Estimates for ideal, clean interfaces

hexagonal K$_{3}$Sb(10-10) deposited on hexagonal AlN(0001)A; estimated r2SCAN+rVV10; work of separation: 1.07 J/m²
cubic K$_{2}$Pt(111) deposited on monoclinic ZrSe$_{3}$(001); estimated r2SCAN+rVV10; work of separation: 0.4 J/m²
Fm-3m Pd(110) on I4/mmm Sr2ZnN2(001); estimated r2SCAN+rVV10 (remark: this method failed a lab check: work of separation); work of separation: 1.85 J/m²
tetragonal MnGa(001) deposited on hexagonal Re(10-10); estimated r2SCAN+rVV10; work of separation: 4.61 J/m²
L10 MnPt(101) deposited on tetragonal Ca$_{4}$Sb$_{2}$O(001); estimated r2SCAN+rVV10 (remark: this method failed a lab check: work of separation); work of separation: 1.34 J/m²
monoclinic Pt$_{3}$Si(10-1) deposited on tetragonal SmSF(001); estimated r2SCAN+rVV10 (remark: this method failed a lab check: work of separation); work of separation: 1.18 J/m²
cubic LaSb(100) deposited on D022 NbGa$_{3}$(112); estimated r2SCAN+rVV10; work of separation: 1.48 J/m²
rhombohedral SmSI(0001) deposited on tetragonal Cu$_{2}$ZnGeSe$_{4}$(001); estimated r2SCAN+rVV10; work of separation: 0.25 J/m²
1T'-MoTe$_{2}$(001) deposited on cubic ScPtSb(110); estimated r2SCAN+rVV10 (remark: this method failed a lab check: work of separation); work of separation: 0.77 J/m²
CsCl-type HoHg(111) deposited on hexagonal Ru(10-11); estimated r2SCAN+rVV10; work of separation: 3.68 J/m²
rhombohedral Ba$_{3}$Nb$_{2}$O$_{8}$(0001) deposited on trigonal La$_{2}$O$_{2}$S(0001); estimated r2SCAN+rVV10; work of separation: 0.56 J/m²
Ta(110) on CeO2(111) (fluorite structure); estimated r2SCAN+rVV10 (remark: this method failed a lab check: a work of adhesion's change between two substrates); work of separation: 3.17 J/m²
cubic NdSe(100) deposited on hexagonal MoTe$_{2}$(0001); estimated r2SCAN+rVV10 (remark: this method failed a lab check: work of separation); work of separation: 0.63 J/m²
hexagonal FeSn(10-10) deposited on orthorhombic GdAlO$_{3}$(110); estimated r2SCAN+rVV10 (remark: this method failed a lab check: work of separation); work of separation: 1.16 J/m²
cubic GaAs(100) deposited on tetragonal Ba$_{2}$CaWO$_{6}$(001); estimated r2SCAN+rVV10; work of separation: 1.46 J/m²
R-3m Ti8C5(01-12) on Pm-3m BaSnO3(100); estimated r2SCAN+rVV10 (remark: this method failed a lab check: work of separation); work of separation: 3.41 J/m²
fcc Ag(110) deposited on orthorhombic Fe$_{3}$Al$_{2}$Si$_{4}$(021); estimated r2SCAN+rVV10; work of separation: 2.11 J/m²
monoclinic TaSb$_{2}$(10-1) deposited on orthorhombic InSbS$_{3}$(001); estimated r2SCAN+rVV10 (remark: this method failed a lab check: work of separation); work of separation: 0.6 J/m²
rhombohedral KSmS$_{2}$(10-11) deposited on tetragonal SnO$_{2}$(100); estimated r2SCAN+rVV10; work of separation: 0.66 J/m²
rhombohedral Bi$_{4}$Se$_{3}$(0001) deposited on trigonal BaMg$_{2}$P$_{2}$(0001); estimated r2SCAN+rVV10 (remark: this method failed a lab check: work of separation); work of separation: 0.68 J/m²
tetragonal Zr$_{3}$Te(101) deposited on hexagonal MoS$_{2}$(0001); estimated r2SCAN+rVV10 (remark: this method failed a lab check: work of separation); work of separation: 1.14 J/m²
Al(111)/Nb$_{2}$O$_{5}$(100) (B-type pentoxide type) stack; estimated r2SCAN+rVV10 (remark: this method failed a lab check: a work of adhesion's change between two substrates); work of separation: 1.2 J/m²
tetragonal LaOF(101) deposited on cubic AlP(110); estimated r2SCAN+rVV10; work of separation: 1.15 J/m²
Zn(0001)/LiF(001) (rock salt type) stack; estimated r2SCAN+rVV10 (remark: this method failed a lab check: a work of adhesion's change between two substrates); work of separation: 0.25 J/m²